Surrogate-model predictions

1. Pd₇Se₂(001) [P2₁/c]/CuTe(001) [Pmmn] junction: surrogate r2SCAN+rVV10 work per unit area to separate the interface into two free surfaces 1.02 J m-2
2. ZrSe₃(001) [P2₁/m]/ZnS(110) [F4̄3m] junction: surrogate r2SCAN+rVV10 work per unit area to separate the interface into two free surfaces 0.34 J m-2
3. Sc₃InN(110) [Pm3̄m]/B₆As(101̄1) [R3̄m] junction: surrogate r2SCAN+rVV10 (remark: this method failed a lab check: work of separation) work per unit area to separate the interface into two free surfaces 3.14 J m-2
4. Nb₂AlC(0001) [P6₃/mmc]/CuGaS₂(101) [I4̄2d] junction: surrogate r2SCAN+rVV10 (remark: this method failed a lab check: work of separation) work per unit area to separate the interface into two free surfaces 2.99 J m-2
5. rock salt-structured NbC(110)–Fe(110) interface: surrogate r2SCAN+rVV10 (remark: this method has passed no lab check, and failed one on pairs that react) reversible work per unit area to separate the interface into two free surfaces 4.53 J m-2
6. TaN(100) [Fm3̄m]/LaSe(100) [Fm3̄m] junction: surrogate r2SCAN+rVV10 work per unit area to separate the interface into two free surfaces 1.2 J m-2
7. P63/mmc V2GaC(0001) on Pm-3n V3Ge(111): surrogate r2SCAN+rVV10 work per unit area to separate the interface into two free surfaces 4.7 J m-2
8. Ru(101̄1) [P6₃/mmc]/PdCoO₂(0001) [R3̄m] junction: surrogate r2SCAN+rVV10 work per unit area to separate the interface into two free surfaces 5.54 J m-2
9. Ni₂B(110) [I4/mcm]/Bi₂Ru₂O₇(111) [Fd3̄m] junction: surrogate r2SCAN+rVV10 work per unit area to separate the interface into two free surfaces 2.61 J m-2
10. Ba₃MgNb₂O₉(011̄1) [P3̄m1]/BaCu₂O₂(001) [I4₁/amd] junction: surrogate r2SCAN+rVV10 work per unit area to separate the interface into two free surfaces 2.29 J m-2
11. Sn(100) [I4₁/amd]/Ba₃Nb₂O₈(011̄2) [R3̄m] junction: surrogate r2SCAN+rVV10 (remark: this method failed a lab check: work of separation) work per unit area to separate the interface into two free surfaces 0.53 J m-2
12. TaNi₂(112) [I4/mmm]/ZrNi₃(0001) [P6₃/mmc] junction: surrogate r2SCAN+rVV10 work per unit area to separate the interface into two free surfaces 4.21 J m-2
13. Ir(111) on TaN(10−10) (tungsten carbide structure): surrogate r2SCAN+rVV10 (remark: this method has passed no lab check, and failed one on pairs that react) reversible work per unit area to separate the interface into two free surfaces 2.67 J m-2
14. V(100) [Im3̄m]/K₃OI(100) [Pm3̄m] junction: surrogate r2SCAN+rVV10 (remark: this method failed a lab check: work of separation) work per unit area to separate the interface into two free surfaces 1.62 J m-2
15. Pm-3m Sr3BiN(110) on F-43m InAs(110): surrogate r2SCAN+rVV10 work per unit area to separate the interface into two free surfaces 0.71 J m-2
16. Sn(110) [I4₁/amd]/Cu₃Au(100) [Pm3̄m] junction: surrogate r2SCAN+rVV10 work per unit area to separate the interface into two free surfaces 2.3 J m-2
17. Au(100) [Fm3̄m]/Ru₄Si₃(001) [Pnma] junction: surrogate r2SCAN+rVV10 work per unit area to separate the interface into two free surfaces 2.81 J m-2
18. Si-terminated W5Si3-structured W₅Si₃(110)–Hf(0001) interface: surrogate r2SCAN+rVV10 (remark: this method has passed no lab check, and failed one on pairs that react) reversible work per unit area to separate the interface into two free surfaces 3.69 J m-2
19. TaO₂(100) [P4₂/mnm]/ScGe₂(001) [Cmcm] junction: surrogate r2SCAN+rVV10 work per unit area to separate the interface into two free surfaces 1 J m-2
20. Nb₃Si(110) [P4₂/n]/YAlO₃(001) [Pnma] junction: surrogate r2SCAN+rVV10 (remark: this method failed a lab check: work of separation) work per unit area to separate the interface into two free surfaces 2.1 J m-2
21. shcherbinaite-structured V₂O₅(001)–Au(001) interface: surrogate r2SCAN+rVV10 (remark: this method failed a lab check: a work of adhesion's change between two substrates) reversible work per unit area to separate the interface into two free surfaces 0.59 J m-2
22. TaSb₂(001) [C2/m]/PrB₆(111) [Pm3̄m] junction: surrogate r2SCAN+rVV10 work per unit area to separate the interface into two free surfaces 2.28 J m-2
23. LaRh(111) [Cmcm]/Pd(110) [Fm3̄m] junction: surrogate r2SCAN+rVV10 work per unit area to separate the interface into two free surfaces 3.7 J m-2
24. O-terminated delafossite-structured PdCoO₂(0001)–Co(0001) interface: surrogate r2SCAN+rVV10 (remark: this method has passed no lab check, and failed one on pairs that react) reversible work per unit area to separate the interface into two free surfaces 3.41 J m-2